Within ML-r2SCAN meta-GGA, a (011) slab of La11Sc12Mn12Ga4 (space group Immm, no. 71) is found to have an isotropic part of the surface stress tensor (positive for tension) of 0.64 N/m.
Within ML-r2SCAN+U, the (110) surface of MgTa2O6 (space group Pbcn) is found to have an isotropic part of the surface stress tensor (positive for tension) of -0.25 N/m.
Within ML-r2SCAN meta-GGA, the (10-10) surface of Sr6NiAg (space group P-31c) is found to have an isotropic part of the surface stress tensor (positive for tension) of 0.22 N/m.
Within ML-r2SCAN meta-GGA, the (010) surface of CrFeB8 (space group P21/c) is found to have an isotropic part of the surface stress tensor (positive for tension) of 2.34 N/m.
Within ML-r2SCAN+rVV10, a (100) slab of Dy4SiSe3 (space group I4/mmm, no. 139) is found to have an isotropic part of the surface stress tensor (positive for tension) of 1.42 N/m.
Within ML-r2SCAN meta-GGA, a (110) slab of Ga3Ta2N5Se2 (space group I4/mmm, no. 139) is found to have an isotropic part of the surface stress tensor (positive for tension) of 1.36 N/m.
The (10-10) surface of CdO (space group P3221) was studied in ML-r2SCAN+rVV10, where its isotropic part of the surface stress tensor (positive for tension) equals -0.45 N/m.
Within ML-r2SCAN meta-GGA, a (10-10) slab of BaTeF6 (space group R-3m, no. 166) is found to have an isotropic part of the surface stress tensor (positive for tension) of 0.40 N/m.
The (100) surface of Zn2MgGa2 (space group P4/mbm) was studied in ML-r2SCAN meta-GGA, where its isotropic part of the surface stress tensor (positive for tension) equals 1.28 N/m.
A (112) slab of tribarium silicate (space group I4/mcm, no. 140) was studied in ML-r2SCAN meta-GGA, where its isotropic part of the surface stress tensor (positive for tension) equals 0.24 N/m.
A (0001) slab of Ni3Ba (space group P63/mmc, no. 194) was studied in ML-r2SCAN meta-GGA, where its isotropic part of the surface stress tensor (positive for tension) equals 1.18 N/m.
Within ML-r2SCAN meta-GGA, a (131) slab of Hf5GeN6 (space group C2/m, no. 12) is found to have an isotropic part of the surface stress tensor (positive for tension) of 3.69 N/m.